Estimates, from a fitted model

Columns: ML-estimated fundamental gap [eV]; ML-estimated enthalpy of formation from the elements [eV per atom]; ML-estimated thermal conductivity κ [W m⁻¹ K⁻¹]; ML-estimated highest Γ-point phonon frequency [cm⁻¹]; ML-estimated volume per atom [Å^3]
Cs2BaSnSe4: 2.58, -1.39, 0.58, 238, 37.0
CdMgSbF: 1.20, -1.37, 1.93, 297, 20.6
Ga3Cd2Cu3S8: 2.18, -0.73, 2.78, 372, 20.2
HoYb3Cs4GeS10: 2.51, -1.85, 0.90, 397, 28.4
Cd2Cs3Br7: 3.98, -1.63, 0.447, 183, 36.3
GaHg2AgTe4: 0.33, -0.23, 0.93, 193, 31.5
tetragonal BiNaSeO [P4/nmm, no. 129]: 1.08, -1.11, 0.95, 450, 20.5
Fe7P10S18Cl8: 1.78, -0.56, 2.45, 574, 21.4
Sr2SnOsO6: 1.17, -2.29, 2.86, 754, 12.93
Al4Gd2O9: 6.26, -3.60, 7.8, 882, 10.95
Mg2Te7Cl6: 1.51, -0.83, 1.00, 290, 29.8
Sr0.05Pb0.95Se: 0.30, -0.56, 1.42, 48.2, 28.9
Ti0.95Hf0.05Se2: 0.07, -1.23, 3.48, 304, 21.9
TaCo0.7Ir0.3Sn: 1.03, -0.36, 6.5, 261, 18.14
MnRb2H9: 3.54, -0.11, 1.73, 1960, 13.87
SbTeBr: 1.35, -0.33, 1.04, 189, 31.8
Zn0.43Cd0.57Te: 1.83, -0.53, 2.46, 180, 31.0
monoclinic Ti4Ba2O9F2 [C2/m, no. 12]: 3.20, -3.47, 2.04, 889, 12.98
orthorhombic BiSe0.85S0.15Cl [Pnma, no. 62]: 1.60, -0.67, 0.70, 267, 26.9
CsPtCl0.07Br2.93: 1.93, -1.08, 0.483, 255, 33.1
S7Y5: 2.82, -2.39, 2.74, 343, 22.9
IrNa2Se3: 0.98, -0.76, 1.79, 219, 21.4
CaNdAgSe2S: 2.17, -1.74, 1.03, 251, 24.1
HfTe1.4Se0.6: 0.38, -1.11, 2.42, 204, 28.3
Cu2MnSi0.02Ge0.98Se4: 1.58, -0.43, 1.71, 307, 22.4
Pr0.61Nd0.39Pb2Cl11: 3.03, -1.35, 0.56, 344, 30.8
Ba0.15Zn0.85S: 3.30, -1.23, 1.52, 362, 21.1
Al4CeCsSe8: 2.52, -1.41, 0.83, 438, 27.9
Cs2LaAgCl6: 5.08, -2.19, 0.418, 278, 32.5
As2H15N6Cl7: 4.43, -0.39, 1.23, 2876, 13.08
Sn0.02Zr0.98O2: 5.40, -3.79, 6.8, 743, 11.44
Li0.13Ag0.87GaSe2: 1.87, -0.58, 0.73, 323, 24.1